ML estimates:

When K0.5Na0.5Ta0.25Nb0.75O3/KTa0.5Nb0.5O3 on Ba0.5Pb0.5TiO3(001) is calculated with an ML model of a dielectric-dependent hybrid + spin-orbit coupling (remark: this method failed a lab check), the hole barrier from the first layer into the second is 0.07 eV.
When the KTa<sub>0.5</sub>Sb<sub>0.5</sub>O<sub>3</sub>/Ca<sub>0.5</sub>Pb<sub>0.5</sub>SnO<sub>3</sub> interface on BaTiO<sub>3</sub>(001) is calculated with an ML model of a dielectric-dependent hybrid + spin-orbit coupling (remark: this method failed a lab check), the hole barrier from the first layer into the second is -1.11 eV.